Rough figures, taken from calculations and perturbed at random

TiO2 (P42/mnm), Ru migration by the interstitial mechanism, rutile, charge +4, unpaired electrons: 2 | approximate r²SCAN (remark: r2SCAN's barrier changed by -0.53 eV from the smaller supercell to the larger, so it may not be converged in the cell's size) | migration energy barrier E_m parallel to the (0 0 1) plane 1.97 eV
cadmium telluride (CdTe), diffusion of the In_{Cd}-V_{Cd} complex, 1- charge state | approximate r²SCAN | migration barrier in all three dimensions 1.26 eV
carbon (C) (Fd-3m, No. 227), diffusion of the Ga_{C}-V_{C} complex, diamond-cubic, 2- charge state, unpaired electrons: 1 | approximate r²SCAN (remark: r2SCAN's barrier changed by -0.39 eV from the smaller supercell to the larger, so it may not be converged in the cell's size) | migration barrier in all three dimensions 8.04 eV
ZnS (F-43m), Ca migration by the vacancy mechanism, zinc-blende, on Zn's site, paired with a vacancy of Zn, charge -2 | approximate r²SCAN (remark: The r2SCAN search in 216 sites also met a path whose top is at only about 1.3 eV) | migration barrier in all three dimensions 1.99 eV
SnO2 (P42/mnm), As migration by the interstitial mechanism, rutile, charge +3 | approximate r²SCAN (remark: r2SCAN's barrier changed by -0.36 eV from the smaller supercell to the larger, so it may not be converged in the cell's size) | migration barrier in all three dimensions 1.76 eV
alumina (Al2O3) (R-3c, No. 167), interstitial In diffusion, corundum, 3+ charge state | approximate r²SCAN | migration barrier in all three dimensions 3.21 eV
hafnium oxide (HfO2) (Pca21, No. 29), interstitial He diffusion, polar orthorhombic, neutral charge state | approximate r²SCAN | migration energy (E_m) parallel to [0 0 1] 1.33 eV
HZO (HfZrO4) (Pc, No. 7), interstitial C diffusion, ordered ferroelectric, 2- charge state | approximate HSE06 | migration energy (E_m) parallel to [1 0 0] 1.63 eV
zinc selenide (ZnSe), interstitial S diffusion, neutral charge state | approximate r²SCAN | migration barrier in all three dimensions 0.33 eV
aluminum arsenide (AlAs), interstitial In diffusion, 1+ charge state | approximate r²SCAN | migration barrier in all three dimensions 0.44 eV
cobalt disilicide (CoSi2) (Fm-3m, No. 225), diffusion of the Zr_{Co}-V_{Co} complex, fluorite-type | approximate r²SCAN | migration barrier in all three dimensions 2.66 eV
silicon carbide (SiC) (P63mc, No. 186), diffusion of the Sn_{Si}-V_{Si} complex, 4H, neutral charge state, unpaired electrons: 2 | approximate r²SCAN | migration energy barrier E_m parallel to the (0 0 1) plane 5.76 eV
indium oxide (In2O3) (Ia-3, No. 206), interstitial Br diffusion, bixbyite, 1- charge state | approximate r²SCAN (remark: In r2SCAN a form with the displaced host atom further from the guest, or the host further rearranged, lies up to 0.3 eV below the lowest compact form) | migration barrier in all three dimensions 1.7 eV
yttrium oxide (Y2O3) (Ia-3, No. 206), interstitial Ni diffusion, bixbyite, neutral charge state | approximate r²SCAN | migration barrier in all three dimensions 1.36 eV
hafnium silicate (HfSiO4) (I41/amd, No. 141), interstitial S diffusion, zircon-type, 2+ charge state | approximate r²SCAN | migration energy (E_m) parallel to [0 0 1] 1.91 eV
titanium disilicide (TiSi2) (Fddd, No. 70), diffusion of the Au_{Ti}-V_{Ti} complex, C54 | approximate r²SCAN | migration energy (E_m) parallel to [0 1 1] 4.58 eV
SiGe (F-43m), Ca migration by the interstitial mechanism, ordered zinc-blende, charge +2 | approximate r²SCAN | migration barrier in all three dimensions 1.62 eV
germanium (Ge), interstitial Ru diffusion, neutral charge state, unpaired electrons: 2 | approximate r²SCAN | migration barrier in all three dimensions 0.89 eV
GaN (P63mc), B migration by the interstitial mechanism, wurtzite, charge +3 | approximate r²SCAN | migration energy barrier E_m parallel to the (0 0 1) plane 0.87 eV
cuprous oxide (Cu2O) (Pn-3m, No. 224), interstitial Mn diffusion, cuprite, 1+ charge state, unpaired electrons: 4 | approximate r²SCAN (remark: In r2SCAN a form with the displaced host atom further from the guest, or the host further rearranged, lies up to 0.3 eV below the lowest compact form) | migration barrier in all three dimensions 0.26 eV
tantalum nitride (TaN) (P-6m2, No. 187), diffusion of the In_{Ta}-V_{Ta} complex, WC-type | approximate r²SCAN | migration energy barrier E_m parallel to the (0 0 1) plane 4.25 eV
gallium arsenide (GaAs), interstitial Ru diffusion, 2+ charge state | approximate r²SCAN (remark: At the highest saddle the closed shell isn't the lowest electronic state; If the spin changes on the way, to 2 unpaired electrons, the barrier in r2SCAN in the smaller cell could be as low as 1.29 eV; If the spin changes on the way, to 4 unpaired electrons, the barrier in r2SCAN in the smaller cell could be as low as 1.36 eV) | migration barrier in all three dimensions 1.05 eV
iridium (Ir), diffusion of the Pt_{Ir}-V_{Ir} complex | approximate r²SCAN | migration barrier in all three dimensions 3.1 eV
strontium titanate (SrTiO3) (I4/mcm, No. 140), interstitial Co diffusion, tetragonal, 2+ charge state, unpaired electrons: 1 | approximate r²SCAN (remark: The search reached its limit of time before it had tried every likely hop, so a lower path is likelier than usual; If the spin changes on the way, to 3 unpaired electrons, the barrier in r2SCAN could be as low as 1.56 eV; If the spin changes on the way, to 3 unpaired electrons, the barrier in HSE06 could be as low as 1.48 eV) | migration barrier in all three dimensions 1.83 eV
silicon (Si), diffusion of the Ge_{Si}-V_{Si} complex, neutral charge state | approximate r²SCAN | migration barrier in all three dimensions 0.86 eV
boron nitride (BN) (F-43m, No. 216), diffusion of the Hf_{B}-V_{B} complex, zinc-blende, 2- charge state | approximate r²SCAN | migration barrier in all three dimensions 5.11 eV
aluminum nitride (AlN), interstitial Br diffusion, 1+ charge state | approximate HSE06 (remark: In r2SCAN another form that isn't compact lies up to 0.2 eV below the one that the barrier counts from) | migration barrier in all three dimensions 2.03 eV
GeO2 (P3121), Cl migration by the interstitial mechanism, α-quartz, charge +1 | approximate HSE06 | migration energy (E_m) parallel to [0 0 1] 1.38 eV
LiTaO3 (R3c), He migration by the interstitial mechanism, rhombohedral, charge 0 | approximate r²SCAN | migration barrier in all three dimensions 0.8 eV
lanthanum oxide (La2O3) (P-3m1, No. 164), diffusion of the Sn_{La}-V_{La} complex, hexagonal, 2- charge state | approximate HSE06 | migration energy barrier E_m parallel to the (0 0 1) plane 1.54 eV
zirconium silicate (ZrSiO4) (I41/amd, No. 141), interstitial N diffusion, zircon-type, 3+ charge state | approximate r²SCAN | migration barrier in all three dimensions 2.52 eV
tungsten disulfide (WS2) (P63/mmc, No. 194), interstitial F diffusion, bulk 2H, 1- charge state | approximate HSE06 (remark: r2SCAN's barrier changed by -0.12 eV from the smaller supercell to the larger, so it may not be converged in the cell's size) | migration energy barrier E_m parallel to the (0 0 1) plane 1.69 eV